These calculated values have been blurred a little, so none is exact

- diamond cubic Si in Fd-3m, complex of Pt substituting for Si and the N-on-Si substitution at nearest-neighbour separation: approximate HSE06 (remark: N_Si–Pt_Si(-1) has rearranged away from the named sites) binding energy associated with N_Si(0) + Pt_Si(-1) → N_Si–Pt_Si(-1) 1.83 eV
- alpha-quartz SiO2 in P3221, complex of a C atom occupying a Si site and an O_i interstitial: approximate HSE06 (remark: C_Si–O_i(-2) is lower with its parts further apart) 0/-2 charge-state transition energy above the VBM 4.69 eV
- HfO2 in Pca21, interstitial iron diffusion, polar orthorhombic, charge +3, unpaired electrons: 1: approximate HSE06 (remark: If the spin changes on the way, to 5 unpaired electrons, the barrier in r2SCAN could be as low as 2.20 eV; If the spin changes on the way, to 5 unpaired electrons, the barrier in HSE06 could be as low as 2.04 eV; If the spin changes on the way, to 3 unpaired electrons, the barrier in r2SCAN in the smaller cell could be as low as 2.30 eV) activation energy for migration (along [0 0 1]) 3.65 eV
- 4H-SiC, 1NN complex of a vacancy on the Si sublattice with B substituting for Si: approximate HSE06 (remark: B_Si–v_Si can rearrange into a lower defect) thermodynamic -2/-3 level above the valence band 1.96 eV
- bixbyite In2O3, Mg_In-Ti_In pair: approximate HSE06 binding energy with the Fermi level at mid-gap 0.26 eV
- w-AlN, complex of B substituting for Al and a N atom at an interstitial site: approximate HSE06 position of the +2/+1 level above the VBM 1.54 eV
- zinc-blende CdTe in F-43m, Na atom occupying a Cd site next to a Na_Cd substitution: approximate HSE06 (remark: a lower state of Na_Cd–Na_Cd(0) may be missing) binding energy (positive if they attract) (between neutral defects) 1 eV
- hexagonal GaN, nearest-neighbor pair of a Zn_Ga substitution and Mn substituting for Ga: approximate HSE06 energy of the 0/-1 transition below the conduction band bottom 2.08 eV
- zinc-blende InP, Sn on the In sublattice paired with one H atom in an interstitial position at nearest-neighbour distance: approximate HSE06 +2/0 level relative to the VBM 0.93 eV
- 2H-WSe2 in P63/mmc, nearest-neighbor pair of Re substituting for W and O substituting for Se: approximate HSE06 transition level below conduction band (0/-1) -0.05 eV
- BN in F-43m, W_i with charge +2, zinc-blende: approximate HSE06 migration enthalpy (in all three dimensions) 2.01 eV
- fluorite CaF2, Be_Ca–V_Ca pair in the -2 charge state: approximate r2SCAN energy barrier for diffusion (excluding formation) (in all three dimensions) 1.61 eV
- zinc-blende GaAs, In substituting for Ga in the first coordination shell of Ga substituting for As: approximate HSE06 ε(0/-1) − E_V 0.43 eV
- monoclinic ZrO2, Mg_Zr-Si_Zr pair: approximate HSE06 binding energy at E_F = mid-gap 0.5 eV
- hafnon (HfSiO4), nitrogen at an oxygen site paired with a missing oxygen atom: approximate HSE06 energy gain upon N_O(+1) + v_O(+2) → N_O–v_O(+3) 0.48 eV
- bulk 2H-WS2, Nb_W-V_W pair: approximate HSE06 (remark: Nb_W–v_W(-3) may not be converged) binding energy (positive if they attract) (Nb_W(-1) + v_W(-2) → Nb_W–v_W(-3)) -0.32 eV
- HfZrO4 in Pc, C_O-C_O complex, an ordered alloy: approximate HSE06 (remark: a level of C_O–C_O may be missing) binding energy (Fermi level at the conduction band's bottom) -0.71 eV
- wurtzite BeO, 1NN complex of a vacancy left by a missing Be atom with an empty Be lattice site: approximate HSE06 (remark: v_Be–v_Be(+2) can rearrange into a lower defect; v_Be–v_Be can rearrange into a lower defect) energy released by the reaction v_Be(+1) + v_Be(+1) → v_Be–v_Be(+2) -0.85 eV
- β-Ga2O3, Ca on the Ga sublattice and one Li atom in an interstitial position side by side: approximate HSE06 Fermi-level-dependent binding energy at the conduction band's bottom 0.53 eV
- theta-Al2O3, Mg_Al-H_i pair: approximate HSE06 energy gain upon Mg_Al(-1) + H_i(-1) → Mg_Al–H_i(-2) -0.26 eV
- YOF, S(i) in charge state -2, rhombohedral: approximate HSE06 (remark: In r2SCAN a form with the displaced host atom further from the guest, or the host further rearranged, lies up to 0.2 eV below the lowest compact form) migration enthalpy (within the (0 0 1) plane) 1.08 eV
- WC-type TaN, mobile interstitial C: approximate r2SCAN rate-limiting migration barrier (in all three dimensions) 3.14 eV
- beta-Si3N4 in P63/m, C substituting for Si beside substitutional C on the Si sublattice: approximate HSE06 0/-2 transition level relative to the CBM (downward) 2.68 eV
- 2H-MoS2, complex of C substituting for S and the S vacancy: approximate HSE06 binding energy (positive if they attract) (C_S(0) + v_S(0) → C_S–v_S(0)) 1.3 eV
- C in Fd-3m, As on C's site next to P on C's site: approximate HSE06 binding energy evaluated at the valence band's top -2.72 eV
- hexagonal La2O3, Sr atom occupying a La site next to a H_i interstitial: approximate HSE06 energy gain upon Sr_La(-1) + H_i(-1) → Sr_La–H_i(-2) 0.08 eV
- bixbyite Y2O3, nearest-neighbor pair of Si on the Y site and Ca substituting for Y: approximate HSE06 0/-2 level relative to the VBM 5.02 eV
- SrTiO3 in I4/mcm, interstitial fluorine diffusion, tetragonal, charge +1: approximate r2SCAN (remark: r2SCAN's barrier changed by +0.56 eV from the smaller supercell to the larger, so it may not be converged in the cell's size; At the highest saddle the closed shell isn't the lowest electronic state) migration enthalpy (in all three dimensions) 2.75 eV
- SiGe, ordered as zinc blende (the real alloy is random), Ga on Si's site next to P on Ge's site: approximate HSE06 complex binding energy with E_F at mid-gap 0.77 eV
- zinc-blende ZnTe, +1 state of interstitially diffusing H: approximate r2SCAN migration barrier (in all three dimensions) 0.47 eV
- diamond-cubic Ge in Fd-3m, Al replacing a Ge atom paired with Ga at a Ge site: approximate HSE06 (remark: Al_Ge–Ga_Ge(-1) may not be converged) binding energy (positive if they attract) (Al_Ge(-1) + Ga_Ge(-1) + h⁺ → Al_Ge–Ga_Ge(-1)) -0.51 eV
- GaP, +1 state of interstitial Sb, zinc-blende: approximate HSE06 migration enthalpy (in all three dimensions) 1.2 eV